Surrogate-model predictions

polar orthorhombic hafnium(IV) oxide in Pca21, no. 29, W interstitial migration, q=+1; ML-r²SCAN; migration barrier 2.53 eV
beta-trisilicon tetranitride in P63/m, no. 176, Se_N–Va_Si center; ML-HSE; Eb ((Se_N-Va_Si)^3- formed from Se_N^+ + Va_Si^4-, > 0 is attractive) 4.54 eV